Values estimated by a neural network.

Ba2Ag4BiAs3 (P-4m2); ML-r²SCAN+rVV10; bulk elastic modulus 65 GPa
Ti2Mn2Sn (Cmmm), (010) surface; ML-DFT-r2SCAN; specific surface energy 1.34 J/m2
amorphous Fe61Zr39 oxide; ML-r²SCAN+rVV10 (remark: a learned potential made the glass); density (d) 5.36 g/cm3
Sr8IrPd2 (C2/m), neutral iridium vacancy (V(Ir)), Ir-rich growth conditions; ML-DFT-r2SCAN; energy of formation 0.89 eV